Mn1 Mo2 V1 (No. 123) / ML-DFT (r2SCAN) / elastic stiffness constant C12 108 GPa